Output of a DFT surrogate for known or invented materials (not first-principles results)

* tetragonal Ga2AsP(100) [zincblende (110)] contacted by hexagonal C(0001): ML-r2SCAN+rVV10 with HSE06 band edges (remark: this method failed a lab check) electron barrier 0.99 eV
* tetragonal BAsO4(100) contacted by hexagonal YB2(11-20): ML-r2SCAN+rVV10 with HSE06 band edges (remark: this method failed a lab check) electron barrier 1.46 eV
* SiO2(101) [P4_12_12] contacted by cubic Mo3Si(100): ML-r2SCAN+rVV10 with HSE06 band edges (remark: this method failed a lab check) electron barrier 2.77 eV
* Fm-3m Co2MnGa(100) on Pmc21 AlGaN2(100) [wurtzite (11-20)], fit 4: ML-r2SCAN+rVV10 with HSE06 band edges (remark: this method failed a lab check) electron barrier 2.05 eV